Estimates, from a fitted model

For each compound: ML-estimated band gap E_g [electron volts]; ML-estimated bulk modulus [GPa]; ML-estimated total thermal conductivity [W/(m K)]; ML-estimated melting point [K]
cubic Cu$_{2}$O$_{0.9}$N$_{0.1}$ (#224) = 2.3 110 4.37 1443
Cs$_{2}$SnBr$_{3.16}$Cl$_{2.84}$ = 3.5 10.5 0.57 777
ErV$_{2}$Bi$_{0.85}$La$_{0.15}$O$_{8}$ = 2.7 118 2.19 1562
LaMgLiO$_{3}$ = 5.5 116 3.80 1940
EuAsSe$_{3}$ = 1.1 41.9 1.02 1030
monoclinic Nb$_{3}$Ca$_{2}$HO$_{10}$ (#11) = 3.7 110 1.49 1601
CaCs$_{6}$I$_{2}$Te$_{3}$Br$_{18}$ = 2.0 14.0 0.297 922
triclinic V$_{2}$FeNaO$_{7}$ (#2) = 1.7 64 2.81 1217
Be$_{0.95}$Pd$_{0.05}$O = 3.9 179 38.0 2047
CsRb0.96K0.04P2Se8 = 2.3 13.2 0.63 737
Sm$_{0.02}$Y$_{2.98}$FeO$_{6}$ = 2.9 153 4.87 2192
Os0.05I0.95 = 0.8 10.3 0.76 443
La4Fe(GaSe5)2 = 1.2 56 1.02 1473
Zn6P7 = 1.3 80 2.78 1141
cubic Bi$_{4}$Cu$_{3}$Gd$_{3}$ (#220) = 0.18 72 1.94 1411
Be$_{3}$As$_{2}$ = 1.3 83 16.2 1766
Ba$_{2}$POsO$_{6}$ = 0.9 130 2.85 1641
CdLu$_{2}$O$_{4}$ = 4.0 145 4.32 2196
Sn$_{0.15}$Te$_{0.6}$Pb$_{0.4}$Se$_{0.85}$ = 0.74 31.0 0.499 806
YHO2 = 5.8 103 4.89 1644
Tl6Ge5As6S22 = 2.2 19.9 0.79 710
tetragonal InAlSrSe$_{4}$ (#125) = 2.9 33.0 0.93 1342
Ce0.2Sb0.8SI = 1.7 19.6 0.65 778
Na$_{1.9}$Ag$_{0.1}$TiGeO$_{5}$ = 3.6 83 2.25 1324
Al$_{2}$ZnS$_{3.4}$Se$_{0.6}$ = 3.8 59 2.86 1583
cubic InP$_{0.69}$Sb$_{0.31}$ (#216) = 0.80 62 9.7 1058
LaSe$_{0.4}$S$_{1.6}$ = 1.9 70 1.45 1750
Ag$_{6}$AsS$_{5}$Cl = 1.5 44.3 0.239 894
Ru$_{2}$GaNaO$_{6}$ = 0.43 163 4.88 1415
Sn$_{0.1}$Pb$_{0.9}$Se$_{0.7}$S$_{0.3}$ = 0.19 51 0.97 1220
Ni$_{0.1}$Cu$_{1.9}$HgGeOS$_{3}$ = 1.5 76 0.98 1108
CsSb$_{0.98}$B$_{0.02}$Se$_{2}$ = 1.6 15.3 0.59 822